Calculated results with some random noise added

approximate HSE06 run on wurtzite GaN in P63mc, As on N's site next to Fe on Ga's site finished: trap level Et − Ev (0/1+) = 1.13 eV
approximate HSE06 run on beta-Si3N4, Ge_Si-Ge_Si complex (remark: Ge_Si–Ge_Si(-4) has rearranged away from the named sites; Ge_Si–Ge_Si(-4) may not be converged; some electrons of Ge_Si–Ge_Si(-4) may be the host's own) finished: trap level Et − Ev (4-/2-) = 5.6 eV
approximate HSE06 run on monoclinic ZrO2, Cl_O-N_O complex (remark: at or just beyond a band edge in HSE06) finished: trap level Et − Ev (2-/1-) = 4.77 eV
approximate HSE06 run on h-BN, Al_B-V_B complex (remark: Al_B–v_B(0) has rearranged away from the named sites) finished: trap level Et − Ev (1-/0) = 2.74 eV
approximate HSE06 run on monoclinic HfO2, Nb_Hf-N_i complex (remark: Nb_Hf–N_i can rearrange into a lower defect) finished: trap level Et − Ev (2+/3+) = 1.74 eV
approximate HSE06 run on 4H-SiC in P63mc, C on Si's site next to Cl on C's site (remark: C_Si–Cl_C can rearrange into a lower defect) finished: trap level Et − Ev (1+/2+) = 1.84 eV
approximate HSE06 run on α-quartz SiO2 in P3221, C_Si-C_Si complex (remark: C_Si–C_Si(0) may not be converged) finished: trap level Et − Ev (0/1+) = 3.01 eV
approximate HSE06 run on cubic Sc2O3 in Ia-3, Al on Sc's site next to Mg on Sc's site finished: trap level Et − Ev (1-/0) = 0.86 eV
approximate HSE06 run on monoclinic HfZrO4 in Pc, Y_Zr-H_i complex, alloy in an ordered configuration finished: trap level Et − Ev (0/1+) = 0.55 eV
approximate HSE06 run on 2H-AlN, Fe_Al center finished: trap level Et − Ev (1-/0) = 3.64 eV
approximate HSE06 run on A-type La2O3, Al_La-O_i complex finished: trap level Et − Ev (2-/0) = 1.79 eV
approximate HSE06 run on tetragonal HfSiO4 in I41/amd, N_O-Si_Hf complex finished: trap level Et − Ev (3-/2-) = 6.07 eV
approximate HSE06 run on bixbyite In2O3, Mo_In-F_i complex finished: trap level Et − Ev (0/1+) = 3.02 eV
approximate HSE06 run on rhombohedral LaAlO3, N_O-Sr_La complex finished: trap level Et − Ev (2-/1-) = 1.9 eV
approximate HSE06 run on 2H-MoS2 in P63/mmc, H_i center finished: trap level Et − Ev (1-/0) = 1.07 eV
approximate HSE06 run on rutile TiO2, Al_Ti-Nb_Ti complex (remark: sensitive to the host's soft mode) finished: trap level Et − Ev (1-/0) = 3.63 eV
approximate HSE06 run on cubic BAs in F-43m, vacancy of As next to a vacancy of B (remark: v_As–v_B(-1) can rearrange into a lower defect; v_As–v_B(-2) can rearrange into a lower defect; v_As–v_B can rearrange into a lower defect) finished: trap level Et − Ev (2-/1-) = 0.94 eV
approximate HSE06 run on alpha-Al2O3 in R-3c, N on O's site next to Zn on Al's site finished: trap level Et − Ev (1-/0) = 2.42 eV
approximate HSE06 run on cubic CaF2 in Fm-3m, O_F-H_i complex finished: trap level Et − Ev (2-/0) = 7.92 eV
approximate HSE06 run on monoclinic Ga2O3, O_i center finished: trap level Et − Ev (0/1+) = 1.08 eV
approximate HSE06 run on C-type Y2O3, Zn_Y center (remark: the host may rearrange around Zn_Y(+1); the host may rearrange around Zn_Y(+2)) finished: trap level Et − Ev (1+/2+) = 0.16 eV
approximate HSE06 run on zincblende AlAs in F-43m, Te_As-H_i complex (remark: Te_As–H_i(+2) is lower with its parts further apart) finished: trap level Et − Ev (0/2+) = 0.57 eV
approximate HSE06 run on c-Si, N_Si center finished: trap level Et − Ev (0/1+) = 0.15 eV
approximate HSE06 run on zincblende SiGe in F-43m, B_Ge-V_Si complex, alloy in an ordered configuration finished: trap level Et − Ev (2-/1-) = 0.91 eV
approximate HSE06 run on rutile GeO2, Al_Ge-Si_Ge complex finished: trap level Et − Ev (1-/0) = 0.75 eV
approximate HSE06 run on cubic C in Fd-3m, Sn_C-V_C complex finished: trap level Et − Ev (0/1+) = 0.43 eV
approximate HSE06 run on zincblende InP in F-43m, Mg_In-V_In complex (remark: Mg_In–v_In(0) can rearrange into a lower defect; the host may rearrange around Mg_In–v_In(0); Mg_In–v_In can rearrange into a lower defect) finished: trap level Et − Ev (3-/0) = 0.98 eV
approximate HSE06 run on wurtzite ZnO in P63mc, Ga_Zn-V_Zn complex finished: trap level Et − Ev (1-/0) = 0.48 eV
approximate HSE06 run on rutile SnO2, C_O center (remark: C_O(+4) may not be converged; the host may rearrange around C_O(+4)) finished: trap level Et − Ev (2+/4+) = 1.37 eV
approximate HSE06 run on monoclinic InGaZnO4 in P2/m, Mg_Zn-V_Ga complex, alloy in an ordered configuration (remark: the host may rearrange around Mg_Zn–v_Ga(0)) finished: trap level Et − Ev (3-/0) = 1.26 eV
approximate HSE06 run on orthorhombic Si2N2O in Cmc21, H_i-H_i complex finished: trap level Et − Ev (0/2+) = 1.93 eV
approximate HSE06 run on diamond-cubic Ge in Fd-3m, Sb on Ge's site next to a vacancy of Ge finished: trap level Et − Ev (3-/2-) = 0.73 eV